Machine-learning estimates, not calculations

ML-hybrid DFT (HSE06) predicts that a Sn-for-Ga substitution adjacent to an interstitial H atom in GaSb has a binding energy (positive if they attract) (between neutral defects) of 1.05 eV.
ML-predicted hybrid DFT (HSE06) predicts that Ag on Hf's site next to Be on Hf's site in HfO2 in Pca21 has a binding energy (positive if they attract) (between neutral defects) of 1.63 eV.
estimated DFT (r2SCAN) gives La diffusing interstitially in cuprite Cu₂O (q = +3) a migration barrier of 0.71 eV.
ML-predicted hybrid DFT (HSE06) gives C on N's site next to interstitial Li in wurtzite AlN in P63mc a binding energy (positive if they attract) (Fermi level at the conduction band's bottom) of 0.83 eV.
ML-estimated hybrid DFT (HSE06) gives a Sr-for-Ga substitution adjacent to an interstitial Li atom in β-Ga₂O₃ a binding energy (positive if they attract) (Sr_Ga(-1) + Li_i(+1) → Sr_Ga–Li_i(0)) of 0.6 eV.
ML-hybrid DFT (HSE06) predicts that a F-for-O substitution adjacent to an I-for-O substitution in ZnO has a binding energy (positive if they attract) (Fermi level at the conduction band's bottom) of -0.28 eV.
surrogate hybrid DFT (HSE06) predicts that a C-for-O substitution adjacent to a Sc-for-Si substitution in quartz (SiO₂) in P3₂21 has a binding energy (positive if they attract) (C_O(+2) + Sc_Si(-1) → C_O–Sc_Si(+1)) of 3.95 eV.
ML-estimated hybrid DFT (HSE06) gives Co diffusing interstitially in rutile GeO₂ (q = +1) a migration barrier of 0.58 eV.
ML-hybrid DFT (HSE06) gives a P-for-W substitution adjacent to a vacancy on the S sublattice in 2H-WS₂ in P6₃/mmc a binding energy (positive if they attract) (P_W(0) + v_S(0) → P_W–v_S(0)) of 0.39 eV.
ML-predicted DFT (r2SCAN) predicts that Ni diffusing interstitially in garnet Y₃Al₅O₁₂ (q = +1) has a migration barrier of 0.45 eV.
estimated DFT (r2SCAN) predicts that Ta diffusing interstitially in CdTe (q = +3) has a migration barrier of 1.32 eV.
ML-estimated hybrid DFT (HSE06) predicts that W at a substitutional site adjacent to an interstitial N atom in C in Fd-3m has a binding energy (positive if they attract) (W_C(0) + N_i(-1) → W_C–N_i(-1)) of 2.6 eV.
ML-predicted hybrid DFT (HSE06) gives Au on Si's site next to interstitial K in diamond cubic Si in Fd-3m a binding energy (positive if they attract) (Fermi level at the valence band's top) of 0.11 eV.
surrogate hybrid DFT (HSE06) predicts that Ta on In's site next to Zn on Ga's site in InGaZnO4 in P2/m (an ordered alloy) has a binding energy (positive if they attract) (Fermi level at the conduction band's bottom) of 0.68 eV.
estimated DFT (r2SCAN) predicts that Ba migration by the vacancy mechanism in Ta in Im-3m (bcc, on Ta's site, paired with a vacancy of Ta) has a migration barrier of 1.44 eV.
ML-predicted hybrid DFT (HSE06) gives a Ca-for-Ga substitution adjacent to a Si-for-As substitution in GaAs a binding energy (positive if they attract) (Ca_Ga(-1) + Si_As(-1) + h⁺ → Ca_Ga–Si_As(-1)) of -0.04 eV.
surrogate hybrid DFT (HSE06) gives a Nb-for-La substitution adjacent to a vacancy on the O sublattice in hexagonal La₂O₃ in P-3m1 (remark: shallow levels aren't counted) a transition level above valence band (+1/0) of 4.2 eV.
ML-DFT (r2SCAN) predicts that As diffusing interstitially in GaP (q = -1) has a migration barrier of 0.84 eV.
surrogate hybrid DFT (HSE06) gives Sc on Si's site next to interstitial Cl in Si2N2O in Cmc21 a binding energy (positive if they attract) (Sc_Si(0) + Cl_i(+1) → Sc_Si–Cl_i(+1)) of 1.04 eV.
estimated hybrid DFT (HSE06) gives a Be-for-Al substitution adjacent to an interstitial Ni atom in alpha-Al₂O₃ a binding energy (positive if they attract) (Be_Al(0) + Ni_i(+2) → Be_Al–Ni_i(+2)) of 1.91 eV.
ML-hybrid DFT (HSE06) gives a Cl-for-N substitution adjacent to a Sc-for-B substitution in zinc-blende BN a binding energy (positive if they attract) (between neutral defects) of 0.82 eV.
ML-hybrid DFT (HSE06) predicts that a Hf-for-Ti substitution adjacent to an interstitial K atom in anatase TiO₂ in I4₁/amd has a binding energy (positive if they attract) (Hf_Ti(0) + K_i(+1) → Hf_Ti–K_i(+1)) of -0.05 eV.
ML-hybrid DFT (HSE06) predicts that an Al-for-Si substitution adjacent to an O-for-Si substitution in 4H-SiC in P6₃mc has a binding energy (positive if they attract) (between neutral defects) of 1.92 eV.
surrogate hybrid DFT (HSE06) gives a Si-for-Mo substitution adjacent to a Zr-for-Mo substitution in 2H-MoS₂ a binding energy (positive if they attract) (between neutral defects) of 0.47 eV.